BOF (R-3, no. 148), O vacancy defect
functional: ML-HSE06
remark: further charges may be stable
transition level above valence band (0/-1): 8.16 eV

NbYO4 (C2/c, no. 15), Nb-site W
functional: ML-DD-RSH-CAM
remark: further charges may be stable
transition level above valence band (0/-1): 5.23 eV

SrMoO4 (I41/a), C on O's site
functional: ML-HSE06
remark: further charges may be stable
transition level above valence band (0/-1): 3.89 eV

ordered ZnTe0.5Se0.5 (R3m, no. 160), Zn-site Pt
functional: ML-r2SCAN+rVV10 with HSE06 band edges
remark: further charges may be stable
transition level above valence band (0/-1): 0.80 eV

YSrLiS3 (C2/m, no. 12), Sr-site Bi
functional: ML-HSE06
remark: further charges may be stable
transition level above valence band (0/-1): 2.43 eV

Pb2ZnSi2O7 (P42/mnm), C on O's site
functional: ML-r2SCAN with HSE06 band edges
remark: further charges may be stable
transition level above valence band (0/-1): 2.11 eV

CrRbSe2 (R3m, no. 160), Cr self-interstitial
functional: ML-r2SCAN+rVV10 with HSE06 band edges
remark: further charges may be stable
transition level above valence band (0/-1): 1.58 eV

RhAl3S6 (R-3, no. 148), Rh-on-Al antisite defect
functional: ML-DD-RSH-CAM
remark: further charges may be stable
transition level above valence band (0/-1): 1.55 eV

ScSbS3 (R3m, no. 160), Sc-site Au
functional: ML-r2SCAN+rVV10 with HSE06 band edges
remark: further charges may be stable
transition level above valence band (0/-1): 0.36 eV

Ga2AlAs3 (Cc, no. 9), Al-site Mg
functional: ML-DD-RSH-CAM
remark: further charges may be stable
transition level above valence band (0/-1): 0.00 eV

CuYS2 (Pnma, no. 62), Y-site Mg
functional: ML-HSE06
remark: further charges may be stable
transition level above valence band (0/-1): 0.11 eV

InTe (R3m, no. 160), Te vacancy defect
functional: ML-r2SCAN+rVV10 with HSE06 band edges
remark: further charges may be stable
transition level above valence band (0/-1): 0.56 eV

InYSe2 (R3m, no. 160), Se-site N
functional: ML-r2SCAN+rVV10 with HSE06 band edges
remark: further charges may be stable
transition level above valence band (0/-1): 0.00 eV

TiS2O6 (P21/c, no. 14), O-site F
functional: ML-DD-RSH-CAM
remark: further charges may be stable
transition level above valence band (0/-1): 4.14 eV

Cu2ZnInLaS3 (Cm), Al on La's site
functional: ML-HSE06
remark: further charges may be stable
transition level above valence band (0/-1): 1.24 eV

ZnO (P63mc, no. 186), Zn-site Ag
functional: ML-r2SCAN
remark: further charges may be stable
transition level above valence band (0/-1): 1.31 eV

BeO (Fm-3m, no. 225), O-site N
functional: ML-HSE06
remark: further charges may be stable
transition level above valence band (0/-1): 2.47 eV

LaCu3O6 (C2/c), Mg on Cu's site
functional: ML-DD-RSH-CAM
remark: further charges may be stable
transition level above valence band (0/-1): 1.56 eV

Ti3PbO7 (R-3, no. 148), O-site Te
functional: ML-r2SCAN+rVV10 with HSE06 band edges
remark: further charges may be stable
transition level above valence band (0/-1): 2.39 eV

BaO (Fm-3m), Sb on O's site
functional: ML-HSE06
remark: further charges may be stable
transition level above valence band (0/-1): 2.32 eV

TiO2 (P21/c), F on O's site
functional: ML-r2SCAN with HSE06 band edges
remark: further charges may be stable
transition level above valence band (0/-1): 3.80 eV

GeSe2 (Fdd2, no. 43), Se-site Mg
functional: ML-r2SCAN+rVV10 with HSE06 band edges
remark: further charges may be stable
transition level above valence band (0/-1): 1.71 eV

ZnS (P63mc, no. 186), Zn-site Li
functional: ML-HSE06
remark: further charges may be stable
transition level above valence band (0/-1): 0.20 eV

C6H4O2N2 (P-1), Eu on H's site
functional: ML-r2SCAN with HSE06 band edges
remark: further charges may be stable
transition level above valence band (0/-1): 2.64 eV